C9H21KIN3 [P-1] / ML-r2SCAN+rVV10 / density of states effective mass of holes 12 m_0
VTi2O4 [I41/a], (001) surface, from the bulk band edges / ML-r2SCAN+U / electron affinity (EA) 2.7 eV
Ca2CoAgIn [P21/m] / ML-r²SCAN / lowest plasma frequency ωp 1.9 eV
MgSi2B2O8 [P-1] / ML-r²SCAN / frequency of the strongest IR mode 907 cm-1